Estimates for ideal, clean interfaces

Formula & Method & Remark & Work of interfacial separation [J m⁻²] \\
\hline
Fd-3m TiW(110) [bcc (110)] on Pnma ThS2(100) & ML-estimated r2SCAN+rVV10 & this method failed a lab check: work of separation & 2.4 \\
hexagonal Nb3Te4(10-10)/rock-salt InTe(110) interface & ML-estimated r2SCAN+rVV10 & - & 1 \\
cubic ZrB12(111)/cubic Cu3Au(111) interface & ML-estimated r2SCAN+rVV10 & - & 3.8 \\
tetragonal Ta2Ni(110)/SiO2(101) [I-42d] interface & ML-estimated r2SCAN+rVV10 & this method failed a lab check: work of separation & 3.3 \\
bcc Ta(110)/orthorhombic Ti9Se2(100) interface & ML-estimated r2SCAN+rVV10 & - & 4.2 \\
orthorhombic YFeO3(110)/orthorhombic RuAs2(010) interface & ML-estimated r2SCAN+rVV10 & - & 1.3 \\
tetragonal W2B(211)/trigonal SrSb2O6(11-20) interface & ML-estimated r2SCAN+rVV10 & this method failed a lab check: work of separation & 3.2 \\
P4/mbm Nb3B2(100) on P42/mnm RuO2(110) & ML-estimated r2SCAN+rVV10 & - & 4.9 \\
fcc Pd(111)/monoclinic Nb6C5(021) interface & ML-estimated r2SCAN+rVV10 & - & 3.7 \\
fcc Cu(110)/trigonal PtSe2(0001) interface & ML-estimated r2SCAN+rVV10 & - & 1.3 \\
monoclinic Ni5Ge3(100)/orthorhombic Ti3B4(001) interface & ML-estimated r2SCAN+rVV10 & - & 4.5 \\
orthorhombic CaAg(010)/orthorhombic SrSi6N8(010) interface & ML-estimated r2SCAN+rVV10 & this method failed a lab check: work of separation & 1.9 \\
P4/mmm TiAl(001) on P4/mbm Ta3B2(111) & ML-estimated r2SCAN+rVV10 & - & 5.2 \\
Pm-3m FeNi3(100) on I41/amd Zr9S2(001) & ML-estimated r2SCAN+rVV10 & - & 4.2 \\
tetragonal NbAs(001)/cubic Sc3InN(100) interface & ML-estimated r2SCAN+rVV10 & - & 2.6 \\
tetragonal FePt(001)/oP10-CrB4(100) interface & ML-estimated r2SCAN+rVV10 & - & 6.5 \\